Predictions of a model fitted to DFT for materials that may not exist (not simulated directly).

When Sc8IrZn2 (C2/m) is calculated with ML-DFT (r2SCAN), the plasma frequency is 1.55 eV.